Estimated by a model fitted to DFT

formula & theory & remark & work of separation [J/m²] \\
\hline
CoSn (10$\bar{1}$0) with a β-W (100) overlayer & ML-r²SCAN+rVV10 & - & 4.5 \\
LiAlSi (110) with a MgTe$_2$ (110) overlayer & ML-r²SCAN+rVV10 & - & 1 \\
hexagonal CdSe (10$\bar{1}$0) with a TmTl (110) overlayer & ML-r²SCAN+rVV10 & this method failed a lab check: work of separation & 1.2 \\
Ag$_2$O (100) with a TaN (10$\bar{1}$0) [P$\bar{6}$m2] overlayer & ML-r²SCAN+rVV10 & this method failed a lab check: work of separation & 1.7 \\
LaZn (100) with a ZrN (100) overlayer & ML-r²SCAN+rVV10 & - & 2.1 \\
P6222 NbSi2(10-11) on Cmc21 Si2N2O(110) & ML-r²SCAN+rVV10 & this method failed a lab check: work of separation & 1.9 \\
Ga$_2$AsP (100) [zincblende (110)] with a CuGaS$_2$ (101) overlayer & ML-r²SCAN+rVV10 & - & 0.8 \\
Pm-3m TbHg(111) on R-3c Ni3C(01-12) & ML-r²SCAN+rVV10 & - & 3.6 \\
cubic C (100) with an Ag (111) overlayer & ML-r²SCAN+rVV10 & this method failed a lab check: work of separation & 1.6 \\
Lu (0001) with a HfW$_2$ (111) overlayer & ML-r²SCAN+rVV10 & - & 4.2 \\
MgPd (110) with a Nb$_3$Te (100) overlayer & ML-r²SCAN+rVV10 & - & 2.4 \\
AlInN$_2$ (100) [wurtzite (11-20)] with an InGaP$_2$ (001) [zincblende (100)] overlayer & ML-r²SCAN+rVV10 & - & 2 \\